{"formula": "triclinic K2VO2(PO4)", "sg": "P1, #1", "xc": "ML-DFT-r2SCAN", "maximum thickness-mode electromechanical coupling coefficient k_t² [%]": 4.08}